Neural-network predictions for known or invented materials (not simulated directly):

a film of ZnO(11-20) on Si2N2O(100) was studied in ML-r²SCAN+rVV10 with HSE06 band edges, where its conduction offset (film less substrate) equals -3.83 eV.
Within ML-r²SCAN+rVV10 with HSE06 band edges, a film of Na3AgO2(001) on BAs(111)B is found to have a conduction offset (film less substrate) of -0.81 eV.
a film of MgAl2O4(100) on RbErS2(10-11), lattice match 2 was studied in ML-r²SCAN+rVV10 with HSE06 band edges (remark: 4f levels left out), where its conduction offset (film less substrate) equals 1.72 eV.
Within ML-r²SCAN+rVV10 with HSE06 band edges, a film of MgWO4(010) on Rb2PtS2(001), lattice match 2 is found to have a conduction offset (film less substrate) of -1.52 eV.
F-43m InSb(110) on P-3m1 CaCd2Sb2(0001) was studied in ML-r²SCAN+rVV10 with HSE06 band edges, where its conduction offset (film less substrate) equals -0.75 eV.
Within ML-r²SCAN+rVV10 with HSE06 band edges, a film of MoSe2(0001) on GdScO3(100) (remark: 4f levels left out) is found to have a conduction offset (film less substrate) of -3.28 eV.
Ima2 Ba2In2O5(100) on P-4m2 AlGaAs2(100) [zincblende (110)], fit 4 was studied in ML-r²SCAN+rVV10 with HSE06 band edges, where its conduction offset (film less substrate) equals -0.59 eV.
a film of NaCl(100) on cubic GaN(110) was studied in ML-r²SCAN+rVV10 with HSE06 band edges, where its conduction offset (film less substrate) equals 1.55 eV.
Within ML-r²SCAN+rVV10 with HSE06 band edges, a film of Cs2HgO2(001) on ZnGeN2(010) is found to have a conduction offset (film less substrate) of 1.46 eV.
R-3 ZnPtF6(11-20) on R3c LiNbS3(11-20) was studied in ML-r²SCAN+rVV10 with HSE06 band edges, where its conduction offset (film less substrate) equals 0.34 eV.
a film of VFeSb(110) on CaF2(110) was studied in ML-r²SCAN+rVV10 with HSE06 band edges, where its conduction offset (film less substrate) equals -2.27 eV.
Fd-3m Si(100) on Pnma SrH2(100), fit 2 was studied in ML-r²SCAN+rVV10 with HSE06 band edges, where its conduction offset (film less substrate) equals -1.10 eV.
Within ML-r²SCAN+rVV10 with HSE06 band edges, a film of RbCl(100) on PbSe(110), lattice match 3 is found to have a conduction offset (film less substrate) of 2.90 eV.
Within ML-r²SCAN+rVV10 with HSE06 band edges, a film of AgCl(100) on Ag2SO4(011) is found to have a conduction offset (film less substrate) of -0.40 eV.
Within ML-r²SCAN+rVV10 with HSE06 band edges, a film of hexagonal CdS(10-10) on BaSnF6(01-12) is found to have a conduction offset (film less substrate) of -1.14 eV.
Within ML-r²SCAN+rVV10 with HSE06 band edges, a film of GaP(100) on WSe2(0001) is found to have a conduction offset (film less substrate) of 1.15 eV.
a film of AgLaOS(001) on Si(111), lattice match 2 was studied in ML-r²SCAN+rVV10 with HSE06 band edges, where its conduction offset (film less substrate) equals 0.88 eV.
Within ML-r²SCAN+rVV10 with HSE06 band edges, a film of SrSiO3(10-1) on MgSe(100), lattice match 2 is found to have a conduction offset (film less substrate) of 0.67 eV.
Within ML-r²SCAN+rVV10 with HSE06 band edges, a film of CaF2(111) on AlSb(100) is found to have a conduction offset (film less substrate) of 1.58 eV.
a film of In6WO12(11-20) on InN(0001)A was studied in ML-r²SCAN+rVV10 with HSE06 band edges, where its conduction offset (film less substrate) equals 1.42 eV.
Within ML-r²SCAN+rVV10 with HSE06 band edges, a film of Na2Se(111) on MgTe2(110), lattice match 2 is found to have a conduction offset (film less substrate) of 0.73 eV.
a film of FeSe2(010) on AlInAs2(100) [zincblende (110)] was studied in ML-r²SCAN+rVV10 with HSE06 band edges, where its conduction offset (film less substrate) equals 0.55 eV.
a film of Cu2ZnSiS4(010) on ThSe2(001) was studied in ML-r²SCAN+rVV10 with HSE06 band edges, where its conduction offset (film less substrate) equals 0.88 eV.
Within ML-r²SCAN+rVV10 with HSE06 band edges, Ia-3 La2O3(110) on Fd-3m Si(110), fit 3 is found to have a conduction offset (film less substrate) of 0.72 eV.